# A fitted model's guesses for known or invented materials (not calculations)

Crystal & Symmetry & Theory & r2SCAN-calculated gap including spin-orbit effects [eV] \\
\hline
F$_2$OSn & No. 57 & ML-r2SCAN+SOC & 2.7 \\
K$_3$O$_7$PaS$_3$ & No. 1 & ML-r2SCAN+SOC & 2.2 \\
RhBrCl2 & C2/m & ML-r2SCAN+SOC & 1.6 \\
Na₃CeF₇ & Cm, no. 8 & ML-r2SCAN+SOC & 3.0 \\
LaGaTeS$_2$ & Pca2$_1$ & ML-r2SCAN+SOC & 1.6 \\
SrY2NbPoH9 & Imm2 & ML-r2SCAN+SOC & 0.5 \\
Ac$_3$O$_{12}$Sb$_5$ & No. 217 & ML-r2SCAN+SOC & 3.5 \\
Gd$_3$O$_{23}$Y$_{13}$ & No. 1 & ML-r2SCAN+SOC & 1.1 \\
Cl$_4$ORbV & No. 5 & ML-r2SCAN+SOC & 1.5 \\
potassium tetrachromate & No. 14 & ML-r2SCAN+SOC & 2.4 \\
K$_2$MoO$_6$Se & No. 62 & ML-r2SCAN+SOC & 3.5 \\
CoLiPtS$_4$ & No. 74 & ML-r2SCAN+SOC & 1.1 \\
Rb2Li2V3InPdO12 & C2/m & ML-r2SCAN+SOC & 1.8 \\
LaN$_3$Ta & No. 8 & ML-r2SCAN+SOC & 1.5 \\
SrThP2O8 & P42/mbc & ML-r2SCAN+SOC & 5.4 \\
BaCa$_2$H$_9$K$_3$ & No. 164 & ML-r2SCAN+SOC & 3.3 \\
C$_5$H$_8$N$_2$O$_3$ & No. 4 & ML-r2SCAN+SOC & 4.6 \\
C$_5$H$_4$BrN$_3$O$_2$ & No. 62 & ML-r2SCAN+SOC & 2.5 \\
At2PoI6 & I4/m & ML-r2SCAN+SOC & 1.0 \\
F$_5$KPt & No. 15 & ML-r2SCAN+SOC & 1.2 \\
Ga14Sn15N2O41 & Cccm & ML-r2SCAN+SOC & 1.7 \\
C$_{24}$H$_{42}$P$_2$Br$_2$Pd & No. 2 & ML-r2SCAN+SOC & 2.6 \\
O$_8$Ti$_3$Zn$_2$ & No. 186 & ML-r2SCAN+SOC & 2.8 \\
AuI$_4$Rb$_5$ & No. 139 & ML-r2SCAN+SOC & 3.2 \\